Surrogate-model predictions

Compound & Functional & Work of interfacial separation [J/m2] \\
\hline
Mg(10-11)/tetragonal YSi₂(103) junction & surrogate r²SCAN+rVV10 & 1.43 \\